Machine-learning estimates, not calculations

Os(0001) on GeO2(101) (rutile structure); surrogate r²SCAN+rVV10 (remark: this method failed a lab check: a work of adhesion's change between two substrates); work of separation 1.9 J/m²
Fd3̄m LuIr₂(111) on a P6₃/mmc Ru(101̄0) substrate; surrogate r²SCAN+rVV10; work of separation 4.7 J/m²
C2/m TaAs₂(201̄) on a P4₂/mnm ZnSb₂O₆(101) substrate; surrogate r²SCAN+rVV10 (remark: this method failed a lab check: work of separation); work of separation 1.1 J/m²
P6/mmm AlB2(0001) on Fm-3m LiCl(100); surrogate r²SCAN+rVV10 (remark: this method failed a lab check: work of separation); work of separation 0.2 J/m²